ZnTiO3(0001)/Tl(0001) interface by ML-r²SCAN+rVV10 with HSE06 band edges => electron injection barrier 1.70 eV
rhombohedral Co3CrO6 (space group R-3), (01-12) surface plane, from the bulk band edges by ML-HSE06 => ionization potential (IP) 6.69 eV
tetragonal OsAl3 (space group P4_2/mnm), T = 300 K by ML-r²SCAN => lattice thermal conductivity κl in the absence of isotopic disorder 8.5 W/(m·K)
MgY deposited on SiGe(001) by ML-r²SCAN with HSE06 band edges (remark: this method failed a lab check) => electron injection barrier 0.30 eV
K2Tc(BO3)2 (space group R-3m), (01-15) surface by ML-r²SCAN => r²SCAN ΔE_ads(H) -0.71 eV
AgSi3InO8 (space group P-1) by ML-HSE06 => ion-clamped dielectric constant 2.78
Al2O3–crystalline Rh3Hf interface, with 2 O/nm² at the interface by ML-r²SCAN (remark: a learned potential made the glass; this method failed a lab check) => effective workfunction Φ_eff 4.67 eV
TaRh2Ir (space group P4/mmm), Ta and Rh on each other's sites, charge: 0 by ML-r²SCAN => antisite pair formation energy (nearby sites) 2.51 eV
CsTa(PO4)2 (space group C2/m) by ML-HSE06 => estimated electronic band gap 5.01 eV
cubic W4Ir7Sb6 (space group Im-3m) by ML-r²SCAN => bulk resistivity at room temperature 135 uOhm cm
BaTbAgSe3 (space group Cmcm), at 300 K by ML-r²SCAN+rVV10 => lattice thermal conductivity κl in the absence of isotopic disorder 1.70 W/(m·K)
a-La0.41Ta0.32Si0.27O1.955 by an ML model of a learned potential => density 5.87 g/cc
orthorhombic CaBZnO2(PO4) (space group Pnma) by ML-r²SCAN => estimated electronic band gap 4.90 eV
Pd (space group Fm-3m), dilute Sb solute by ML-r²SCAN => enthalpy of solution from the pure element -1.73 eV
IrTe2/1L ZrNCl junction by ML-r²SCAN+rVV10 => ideal work of separation (unrelaxed) 0.22 J m-2
rhombohedral HfThC2 (space group R-3m) by ML-r²SCAN+rVV10 => bulk modulus B 194 GPa